Approximate values from a learned model for possibly hypothetical materials:

Crystal, Symmetry, Method, Mean longitudinal polar phonon [meV]
B2OS2, I41md, ML-r²SCAN, 101.7
Y3Tl3Te2Se4, "R3c, no. 161", ML-r²SCAN, 17.4